Machine-learning estimates, not calculations

We ran estimated r2SCAN+rVV10 on orthorhombic Nb5B6(010)/orthorhombic CaTi2O4(001) and found that its work of separation is 3.2 J/m². When tetragonal Ti5Se4(100)/body-centered cubic Mo(110) is calculated with estimated r2SCAN+rVV10, the work of separation is 2.06 J/m². When orthorhombic Mo2C(111)/cubic Ir(100) is calculated with estimated r2SCAN+rVV10, the work of separation is 5.2 J/m². When R-3c LaAlO3(10-14) on Fm-3m PbF2(110) is calculated with estimated r2SCAN+rVV10, the work of separation is 1.24 J/m². We ran estimated r2SCAN+rVV10 on face-centered cubic Pt(110)/tetragonal CuInSe2(110) (remark: this method failed a lab check: work of separation) and found that its work of separation is 2.39 J/m². We ran estimated r2SCAN+rVV10 on I41/amd YSi2(001) on R-3m Sr3P2O8(0001) (remark: this method failed a lab check: work of separation) and found that its work of separation is 0.43 J/m². When P-6m2 NbN(10-10) on P6/mmm ScB2(11-20) is calculated with estimated r2SCAN+rVV10, the work of separation is 2.81 J/m². When cubic ZrRu(111)/orthorhombic InSbS3(001) is calculated with estimated r2SCAN+rVV10 (remark: this method failed a lab check: work of separation), the work of separation is 2.96 J/m². When trigonal TiSe2(0001)/orthorhombic BaCO3(100) is calculated with estimated r2SCAN+rVV10 (remark: this method failed a lab check: work of separation), the work of separation is 0.29 J/m². We ran estimated r2SCAN+rVV10 on Os(0001) on SiC(110) (zinc blende structure) (remark: this method failed its lab check) and found that its work of separation is 4.11 J/m². We ran estimated r2SCAN+rVV10 on orthorhombic ScGe(010)/orthorhombic ZrPtGe(101) and found that its work of separation is 2.47 J/m². We ran estimated r2SCAN+rVV10 on P63/mmc Os(0001) on P42/nmc HfO2(101) (remark: this method failed a lab check: work of separation) and found that its work of separation is 1.63 J/m². When Au(001)/YTaO4(−111) is calculated with estimated r2SCAN+rVV10 (remark: this method failed a lab check: a work of adhesion's change between two substrates), the work of separation is 0.69 J/m². When tetragonal MgF2(101)/rhombohedral AgScO2(0001) is calculated with estimated r2SCAN+rVV10, the work of separation is 0.37 J/m². We ran estimated r2SCAN+rVV10 on bct In(001)/AlB2-type ThNi2(10-10) and found that its work of separation is 3.14 J/m². When Ca(001)/Mg-terminated MgB2(0001) is calculated with estimated r2SCAN+rVV10 (remark: this method has passed no lab check, and failed one on pairs that react), the work of separation is 1.24 J/m². We ran estimated r2SCAN+rVV10 on body-centered cubic Mo(100)/orthorhombic V3B4(110) and found that its work of separation is 5.38 J/m². We ran estimated r2SCAN+rVV10 on cubic Mo3Si(110)/cubic Ta3Al2C(100) and found that its work of separation is 5.22 J/m². We ran estimated r2SCAN+rVV10 on Im-3m Mo(100) on Pbcn Mo2C(010) and found that its work of separation is 4.95 J/m². When B2 TmTl(110)/monoclinic Nb6C5(11-1) is calculated with estimated r2SCAN+rVV10, the work of separation is 2.91 J/m². When monoclinic TaON(100)/trigonal BaMg2P2(0001) is calculated with estimated r2SCAN+rVV10, the work of separation is 1.03 J/m². When ReO3-type ScF3(100)/tetragonal Bi2OS2(001) is calculated with estimated r2SCAN+rVV10, the work of separation is 0.48 J/m². When hexagonal YSi2(11-20)/hexagonal Ho(10-10) is calculated with estimated r2SCAN+rVV10, the work of separation is 2.6 J/m². When FeB-type TiB(210)/D019 Ti3Al(10-10) is calculated with estimated r2SCAN+rVV10, the work of separation is 4.2 J/m². When tetragonal NbP(001)/monoclinic NdPO4(010) is calculated with estimated r2SCAN+rVV10 (remark: this method failed a lab check: work of separation), the work of separation is 1.47 J/m². We ran estimated r2SCAN+rVV10 on orthorhombic LaRh(010)/rhombohedral Ca2PI(10-14) (remark: this method failed a lab check: work of separation) and found that its work of separation is 0.7 J/m². When P6/mmm AlB2(0001) on P63/mcm Ti5Si3(10-10) is calculated with estimated r2SCAN+rVV10, the work of separation is 4.76 J/m². When Pnma ZrGe(001) on P-3m1 Sm2O2S(0001) is calculated with estimated r2SCAN+rVV10 (remark: this method failed a lab check: work of separation), the work of separation is 1.63 J/m². When monoclinic Li3TaO4(001)/β-ThCl4(001) is calculated with estimated r2SCAN+rVV10, the work of separation is 0.7 J/m². When tetragonal TiSb2(110)/orthorhombic SnWO4(010) is calculated with estimated r2SCAN+rVV10 (remark: this method failed a lab check: work of separation), the work of separation is 0.65 J/m². We ran estimated r2SCAN+rVV10 on hexagonal Pd2Ge(11-21)/hexagonal K3P(10-10) (remark: this method failed a lab check: work of separation) and found that its work of separation is 0.95 J/m². When Pm-3m LaZn(110) on Fm-3m ScN(100) is calculated with estimated r2SCAN+rVV10 (remark: this method failed a lab check: work of separation), the work of separation is 1.45 J/m².